ML estimates for possibly hypothetical materials (not simulated directly)

Calculations on orthorhombic Ga$_{3}$NiRh$_{2}$Ti$_{3}$V$_{13}$ in Pmmm, No. 47 with ML-DFT-r2SCAN yield a plasma energy of 2.2 eV.